Output of a DFT surrogate for known or invented materials:

Ta2NbB6 in P6/mmm | ML-r2SCAN+rVV10 | predicted E_gap 0.00 eV
NdMg3 in Fm-3m, (110) surface | an ML model of the study of adsorption in HSE06+D4 (starting from r2SCAN's structures) | energy of adsorption of OH from the D4-corrected HSE06 hybrid functional -2.26 eV